Machine-learning estimates, not calculations

[ML-estimated r2SCAN+rVV10] CuGaS₂ (110)/PbSe (100): work of separation = 0.49 J/m2
[ML-estimated r2SCAN+rVV10] MgSiAs₂ (001)/PdSe₂ (001): work of separation = 0.82 J/m2
[ML-estimated r2SCAN+rVV10] Ni₃N (101̄1)/Ca (111): work of separation = 2.8 J/m2
[ML-estimated r2SCAN+rVV10] TlAgTe (001)/RbSmSe₂ (101̄4): work of separation = 0.56 J/m2